Properties predicted by machine learning:

## NdOAt [P4/nmm]
ML-r2SCAN+rVV10 results
remark: 4f levels left out
estimated bandgap: 3.47 eV

## rhombohedral Mo₃Nb₃Ti₄Y₄As₈ [R3̄m]
ML-DFT-r2SCAN results
estimated bandgap: 0.00 eV

## MnZn4Cu2Ni [Pmm2]
ML-DFT-r2SCAN results
estimated bandgap: 0.00 eV

## monoclinic Ca₅Sr₆Ba₄I₃₀ [C2/m]
ML-DFT-r2SCAN results
estimated bandgap: 3.85 eV